InGaWO6 (space group P-31c) by ML-r²SCAN => density 7.5 g/cm³
AgSc2SbO6 (space group R3) by ML-r2SCAN shifted to the HSE06 gap => direct absorption at 589 nm 0 per μm
Pb₂MnWO₆ (space group Ibam, No. 72) by ML-r2SCAN+U shifted to the HSE06 gap => refractive index at 589 nm 2.6
Sn5I2 (space group C2/m) by ML-r2SCAN+rVV10 shifted to the HSE06 gap => estimated onset above band gap 0.23 eV
melt-quenched amorphous Nb–Ta–Ti–O (25.3 at.% Nb, 2.3 at.% Ta, 1.1 at.% Ti and 71.3 at.% O) by ML-r2SCAN+rVV10 (remark: a learned potential made the glass) => mean coordination of the cations 5.6
Ti8Fe3Ni16Sn6Pd3 (space group P4mm) by ML-r²SCAN => elastic constant (C13) 142 GPa
ScZrTa₃C₅ (space group R3m, No. 160) by ML-r²SCAN => resistivity times mean free path along best axis 13 ×10⁻¹⁶ Ω m²
Sc₂ZnGa (space group P2₁/m, No. 11) by ML-r²SCAN => interband ε2 (0.75 eV) 35
Mg₁₁Mn₅P₄O₂₆ (space group Cmmm, No. 65) by ML-r2SCAN+U => lead of parallel spins over the best other order -16 meV per magnetic atom
Cs₂NaLaH₆ (space group Fm3̄m, No. 225) by ML-HSE => volume 22 Å³/atom
NaCrSi₂O₆ (space group P2₁/c, No. 14) by ML-r2SCAN+U => distance to the next valence band of its spin 0.00 eV
RbNa₂LiS₄ (space group Pm, No. 6) by ML-r2SCAN+rVV10 shifted to the HSE06 gap => refractive index at 589 nm (along c) 2.1
La₂Ag₃ (space group I4/mmm, No. 139) by ML-r²SCAN => reflectance (650 nm) 58 %
LaSr₂Zn₆ (space group P6/mmm, No. 191) by ML-r²SCAN => unscreened plasma energy of free electrons 4.5 eV
Na₂MgMnF₆ (space group R3, No. 146) by ML-r2SCAN+U => largest spin moment within a sphere 4.2 μB
MgNb2O4 (space group Cc) by ML-r2SCAN shifted to the HSE06 gap => refractive index at 589 nm 3.5